Machine-learning estimates, not calculations

Calculations on interstitially diffusing Cd in charge state +2 in SiC (3C) with estimated r2SCAN yield a rate-limiting migration barrier of 1.78 eV.